MgInH5 (C2/c) by ML-DFT-r2SCAN -> single-crystal elastic constant C13 20 GPa
Al12Co3Ag7Pd14Au4 (P-3m1) by ML-DFT-r2SCAN -> single-crystal elastic constant C13 98 GPa
YCsTeSe (P21) by ML-r2SCAN+rVV10 and r2SCAN -> single-crystal elastic constant C13 19 GPa
Y3PtAl3Sn2 (P-62m) by ML-DFT-r2SCAN -> single-crystal elastic constant C13 58 GPa
PrCuSn (P63mc) by ML-DFT-r2SCAN -> single-crystal elastic constant C13 47 GPa
SrNiCoAl5 (Imm2) by ML-DFT-r2SCAN -> single-crystal elastic constant C13 36 GPa
CaGaRh4 (I41md) by ML-r2SCAN+U and HSE06 -> single-crystal elastic constant C13 124 GPa
Y2Mn2O5 (Pnnm) by ML-r2SCAN+U -> single-crystal elastic constant C13 88 GPa
Zr3Mn12In2Si4 (Cc) by ML-DFT-r2SCAN -> single-crystal elastic constant C13 37 GPa
Y8Pt3AsTe4 (R-3m) by ML-r2SCAN+rVV10 -> single-crystal elastic constant C13 52 GPa
Rh6Au (I4/mmm) by ML-DFT-r2SCAN -> single-crystal elastic constant C13 183 GPa
LaMnC2 (P63/mmc) by ML-DFT-r2SCAN -> single-crystal elastic constant C13 70 GPa